Approximate values: calculated results with some random noise added.

This section concerns amorphous B0.5Ti0.5O1.07N0.46 on 4H-SiC (remark: a learned potential made the glass), whose valence band discontinuity (barrier for holes) in approximate r2SCAN with hybrid band edges is about 1.11 eV.
Entry for Pnma Ni2Si(001) on Pnma Sr2Si(100) (remark: this method failed a lab check: a barrier's change between two metals on one substrate): approximate r2SCAN+rVV10 with HSE06 band edges p-type Schottky barrier height = about 0.38 eV.
Next is the TaSb₂(20-1) (C2/m)/PbSe(110) (Fm-3m) contact (remark: this method failed a lab check: a barrier's change between two metals on one substrate), where approximate r2SCAN+rVV10 with HSE06 band edges puts the p-type Schottky barrier height at 0.30 eV.
As for ZrNi2Si2 on Ge(111) (remark: this method failed its lab check), the p-type Schottky barrier height with approximate r2SCAN with HSE06 band edges comes out at 0.2 eV.
As for the AuCu₃/H-terminated diamond(111) interface (remark: this method failed its lab check), the p-type Schottky barrier height with approximate r2SCAN with HSE06 band edges comes out at 0.4 eV.
The approximate r2SCAN+rVV10 with HSE06 band edges p-type Schottky barrier height for 1L-ZrSe₃ contacted by VN(100) (remark: the sheet didn't stay whole; this method failed a lab check: a barrier's change between two contacts, against spectra) is 0.6 eV.
The approximate r2SCAN+rVV10 with HSE06 band edges p-type Schottky barrier height for the Bi₂Ir₂O₇(100) (Fd-3m)/NiSi₃P₄(100) (I-42m) contact (remark: this method failed a lab check: a barrier's change between two metals on one substrate) is 0.10 eV.
Using approximate r2SCAN with HSE06 band edges, we find that the p-type Schottky barrier height for PtV on top of amorphous ZrO₂ (remark: a learned potential made the glass; doubtful) is 3.60 eV.
Approximate r2SCAN+rVV10 with HSE06 band edges predicts the p-type Schottky barrier height for P63/mmc Cr2AlC(0001) on R-3 La4Ti3O12(0001) (remark: this method failed a lab check: a barrier's change between two metals on one substrate) to be about 3.65 eV.
